Machine-learning estimates, not calculations

{"formula": "Cu(110) (Fm-3m) with a PtGe(001) (Pnma) overlayer", "xc": "ML-r2SCAN+rVV10", "interfacial work of separation [J m-2]": 2.72}
{"formula": "Gd2BiO2(001) (I4/mmm) with an YB12(100) (Fm-3m) overlayer", "xc": "ML-r2SCAN+rVV10", "interfacial work of separation [J m-2]": 3.04}
{"formula": "FeSi(110) (P213) with a SnSe(100) (Pnma) overlayer", "xc": "ML-r2SCAN+rVV10", "interfacial work of separation [J m-2]": 1.19}
{"formula": "CaPdF6(01-12) (R-3) with a Zr3Al3C5(0001) (P63/mmc) overlayer", "xc": "ML-r2SCAN+rVV10", "remark": "this method failed a lab check: work of separation", "interfacial work of separation [J m-2]": 5.44}
{"formula": "C(111) (Fd-3m) with a WSi2(001) (I4/mmm) overlayer", "xc": "ML-r2SCAN+rVV10", "remark": "this method failed a lab check: work of separation", "interfacial work of separation [J m-2]": 5.09}
{"formula": "Cu2S(100) (P43212) with a NdPt2(110) (Fd-3m) overlayer", "xc": "ML-r2SCAN+rVV10", "remark": "this method failed a lab check: work of separation", "interfacial work of separation [J m-2]": 1.96}
{"formula": "P-31c Ti3O(10-10) on P4/mmm FePd(101)", "xc": "ML-r2SCAN+rVV10", "interfacial work of separation [J m-2]": 3.54}
{"formula": "LaSb(100) (Fm-3m) with a Ti3SiC2(0001) (P63/mmc) overlayer", "xc": "ML-r2SCAN+rVV10", "interfacial work of separation [J m-2]": 2.27}
{"formula": "LaInO3(110) (Pnma) with a Ti2GaN(0001) (P63/mmc) overlayer", "xc": "ML-r2SCAN+rVV10", "remark": "this method failed a lab check: work of separation", "interfacial work of separation [J m-2]": 3.93}
{"formula": "CuBS2(110) (I-42d) with a Pb(100) (Fm-3m) overlayer", "xc": "ML-r2SCAN+rVV10", "remark": "this method failed a lab check: work of separation", "interfacial work of separation [J m-2]": 0.51}
{"formula": "In(101) on OsO2(110) (rutile structure)", "xc": "ML-r2SCAN+rVV10", "remark": "this method has passed no lab check, and failed one on pairs that react", "interfacial work of separation [J m-2]": 1.74}
{"formula": "Ag(100) (Fm-3m) with a TaO2(110) (P42/mnm) overlayer", "xc": "ML-r2SCAN+rVV10", "interfacial work of separation [J m-2]": 1.08}
{"formula": "P63/mmc Al5C3N(0001) on R-3m SnSb2Te4(0001)", "xc": "ML-r2SCAN+rVV10", "interfacial work of separation [J m-2]": 0.38}
{"formula": "Pt(111) (Fm-3m) with a TaIr3(110) (Pm-3m) overlayer", "xc": "ML-r2SCAN+rVV10", "interfacial work of separation [J m-2]": 5.1}
{"formula": "NbIr3(111) (Pm-3m) with a Fe(100) (Im-3m) overlayer", "xc": "ML-r2SCAN+rVV10", "interfacial work of separation [J m-2]": 4.67}
{"formula": "BiTaO4(010) (Pnna) with a PdGe(011) (Pnma) overlayer", "xc": "ML-r2SCAN+rVV10", "remark": "this method failed a lab check: work of separation", "interfacial work of separation [J m-2]": 0.92}